Rough figures, taken from calculations and perturbed at random

Q: What does approximate r²SCAN give for interstitial N diffusion in yttrium oxide (Y<sub>2</sub>O<sub>3</sub>) (Ia-3, #206) (bixbyite, -3 charge state) (remark: In r2SCAN a form with the displaced host atom further from the guest, or the host further rearranged, lies up to 0.3 eV below the lowest compact form)?
A: The three-dimensional migration energy is 2.09 eV.

Task: estimate the approximate r²SCAN result for Br migration by the interstitial mechanism in ZnTe (F-43m) (zinc-blende, charge -1).
Answer: three-dimensional migration energy 0.78 eV

Q: What does approximate r²SCAN give for O migration by the interstitial mechanism in BAs (F-43m) (zinc-blende, charge 0)?
A: The three-dimensional migration energy is 2.69 eV.

Task: estimate the approximate r²SCAN result for interstitial Zn diffusion in HfSiO<sub>4</sub> (I4<sub>1</sub>/amd, #141) (zircon-type, neutral).
Answer: migration barrier height along [0 0 1] 0.71 eV

Q: What does approximate r²SCAN give for interstitial Pd diffusion in gallium oxide (Ga<sub>2</sub>O<sub>3</sub>) (C2/m, #12) (β-phase, +2 charge state)?
A: The migration barrier height along [0 1 0] is 1.23 eV.

Task: estimate the approximate r²SCAN result for diffusion of the Ni<sub>Au</sub>-V<sub>Au</sub> complex in Au (Fm-3m, #225) (fcc) (remark: 2 of the search's elastic bands or relaxations gave no result, which could hide a lower path).
Answer: three-dimensional migration energy 1.15 eV

Task: estimate the approximate HSE result for Be migration by the vacancy mechanism in Al2O3 (R-3c) (corundum, on Al's site, paired with a vacancy of Al, charge -4) (remark: The guest and the vacancy have formal charges of one sign, so they may repel, and be kept together only by the definition).
Answer: ΔE<sub>m</sub> for migration in the (0 0 1) plane 2.67 eV

Q: What does approximate r²SCAN give for Mn migration by the interstitial mechanism in MgO (Fm-3m) (rock-salt, charge +2, unpaired electrons: 5)?
A: The three-dimensional migration energy is 0.93 eV.